Please note that all values here are machine-learned estimates of the indicated method's results, not actual calculations or measurements. Some random noise has been added.

Surrogate HSE06 hybrid DFT puts the pairing energy (neutral defects, positive means attraction) for Nb on Al's site next to interstitial Cl in zinc-blende AlAs (F-43m) at about 2.4 eV.
According to surrogate HSE06 hybrid DFT, the Eb for neutral defects (positive if bound) for the (V(Al)–Ba(Al)) defect complex in alpha-Al₂O₃ equals 0.9 eV.
Using surrogate HSE06 hybrid DFT, we find that the binding energy (positive if they attract) (between neutral defects) for the H–As complex (H_i–As_Se) in 2H-tungsten diselenide is 1.47 eV.
For the Ga_Al–Pt_Al center in theta-Al2O3, we find the surrogate HSE06 hybrid DFT binding energy (positive if they attract) (between neutral defects) to be about 0.6 eV.
